All results below come from a machine-learned surrogate that estimates what the named method would give; none is a calculation or measurement. Some random noise has been added.

With ML-predicted HSE06, the interstitial trapping energy (energy before capture minus energy after, neutral charge states throughout) for the Ru_i defect trapped by a vacancy whose nearest neighbours include four C in silicon is 1.3 eV.
According to ML-predicted HSE06, the total binding energy for a dopant-vacancy complex of composition BeAl3V in germanium (remark: all defects neutral) equals about 2.1 eV.
Method: ML-predicted HSE06; property: pair binding energy (energy of the isolated neutral defects minus that of the neutral pair); structure: one Se atom in place of a host Ge atom next to Mn substituting for Ge in germanium; value: 2.3 eV.
Going by ML-predicted HSE06, the binding energy (separated minus paired, all defects neutral) for a defect pair in silicon with a single Hf interstitial next to the Mo interstitial should be 1.0 eV.
System: interstitial Au paired with a single Ba atom replacing Si at nearest-neighbour distance in silicon; functional: ML-predicted HSE06; neutral-state binding energy: 2.4 eV.
The pairing energy (isolated neutral defects minus neutral pair, positive if bound) obtained with ML-predicted HSE06 for the 1NN complex of S at a site normally held by Si with an interstitial Pt atom in silicon is about 1.5 eV.
[ML-predicted HSE06] The total binding energy (neutral cluster relative to all its separate neutral parts, positive if bound) for the dopant-decorated vacancy Al2C2V in Si (Fd-3m) is about 2.56 eV.
